According to ML-r2SCAN+rVV10, HoAgO2 in No. 113 (300 K) has an isotopically pure lattice thermal conductivity of 5 W m-1 K-1.

At the ML-DFT-r2SCAN level, Ba2Pt8P in No. 38 shows an E_form of -0.7 eV/atom.

At the ML-DFT-r2SCAN level, BaPtGa in No. 74 shows an E_form of -0.7 eV/atom.

At the ML-DFT-r2SCAN level, MgAgScF6 in P42nm shows an electron effective mass of 0.7 m₀.

According to ML-DFT-r2SCAN, MnNi6Ca in Fm-3m has an incompressibility of 140 GPa.

According to ML-r2SCAN+rVV10 with HSE06 band edges, LaScO3 (001)/SnF3 (110) has a valence band discontinuity ΔEv (positive if higher in LaScO3) of 0.0 eV.

At the ML-r2SCAN+rVV10 level, amorphous 55.1SnO2–21.7In2O3–15.2Al2O3–8Ga2O3 (mol%) (remark: a learned potential made the glass) shows a mass density (ρ) of 6.0 g/cm3.

At the ML-r2SCAN+rVV10 level, a-Al0.78Y0.14La0.08O0.879N0.414 (remark: a learned potential made the glass) shows a formation energy per atom of -2.7 eV/atom.

At the ML-DFT-r2SCAN level, BaBiO3(10-1) in No. 14 (from the bulk band edges) shows an E_vac − E_VBM of 4.5 eV.

According to an ML model of a learned potential, amorphous 62.1SiO2–18.6Y2O3–14.5Al2O3–4.8Ta2O5 (mol%) has a mass density (ρ) of 3.6 g/cm3.

At the ML-r2SCAN+rVV10 level, I41/amd Mg2NF(001) on Fm-3m LiI(100) (remark: this method failed a lab check) shows an ideal work of separation of 0.5 J m-2.

At the ML-DFT-r2SCAN level, the (011) surface of AcIr4S in Pmn21 shows an E_surf of 1.5 J m-2.

At the ML-r2SCAN+U, with HSE06's ε∞ level, Mg2SnNb2O8 in No. 15 shows a total (electronic + ionic) dielectric constant of 32.

According to ML-HSE06 with spin–orbit coupling, the junction between Hg0.1875Zn0.6875Cd0.125Se and ZnTe0.0625Se0.9375 on GaAs(001) (remark: this method failed a lab check) has a conduction band discontinuity ΔEc (positive if higher in ZnSe0.9375Te0.0625) of 0.6 eV.

At the ML-r2SCAN with HSE06 band edges level, a La dopant on a Ca site in Ca4GeP4 in No. 137 (remark: further charges may be stable) shows a (0/+) charge transition level above the VBM of 0.8 eV.

According to ML-r2SCAN+U, PbNi2V2O8 in No. 148 (300 K) has an isotopically pure lattice thermal conductivity of 2.3 W m-1 K-1.

According to ML-DFT-PBEsol, Gd6WO12 in P21/c (remark: without LO-TO splitting) has a maximum zone-center phonon frequency (no LO-TO splitting) of 784 cm-1.

At the ML-DFT-r2SCAN level, orthorhombic CsReO4 shows a total (electronic + ionic) dielectric constant of 5.4.

According to ML-DFT-r2SCAN, CrSnAsO6 in No. 163 has a high-frequency dielectric constant ε∞ of 4.6.

According to ML-DFT-r2SCAN, a largely disordered Al3Lu/amorphous HfO2 gate stack, interfacial oxygen 7 nm⁻² (remark: a learned potential made the glass; this method failed a lab check) has a Φm,eff of 3.4 eV.

According to ML-DD-r2SCANH with spin-orbit coupling, Rb3Be3AlGa2Te9 in P21 has a predicted VBM–CBM gap of 2.5 eV.

At the ML model of the study of adsorption in HSE06 (starting from r2SCAN's structures) level, Pt3Bi2S2(110) in No. 199 shows a ΔE_ads(H2O) at the HSE06 level of -0.6 eV.

At the ML-r2SCAN with HSE06 band edges level, interstitial S in ZnS in F-43m (remark: further charges may be stable) shows a (0/+) charge transition level above the VBM of 0.7 eV.

According to ML-DFT-r2SCAN, Y5Au5Ga in No. 63 has a plasma frequency of 2.8 eV.

At the ML-DFT-r2SCAN level, Co2Sb3 in No. 51 shows a plasma frequency of 3.0 eV.

At the ML-DFT-r2SCAN level, a-In50Si11Se39 (remark: a learned potential made the glass) shows a low-frequency dielectric constant of 24.

According to ML-DFT-r2SCAN, Ti3Sn on amorphous Al2O3 (remark: a learned potential made the glass) has an unrelaxed interfacial separation energy per unit area of 1.6 J m-2.

According to ML-DFT-HSE06, the (11-1) surface of Cs2YPa4CrO14 in P2/c (from the bulk band edges) has an E_vac − E_VBM of 5.9 eV.

At the ML-DFT-r2SCAN level, Pd6Ag5Te in Immm shows an E_form of -0.1 eV/atom.

According to ML-r2SCAN with HSE06's shift, amorphous 29Al2O3–29.7SrO–24.5MgO–16.8SiO2 (mol%) (remark: a learned potential made the glass; this method failed a lab check) has a predicted Tauc gap energy ET of 5.3 eV.

According to ML-r2SCAN+rVV10, Al2Zr4O11(010) in No. 2 (from the bulk band edges) has an E_vac − E_VBM of 7.4 eV.

According to ML-r2SCAN+rVV10, IrO2 (100)/Ag3AsS3 (11-20) (remark: this method failed a lab check) has an ideal work of separation of 1.4 J m-2.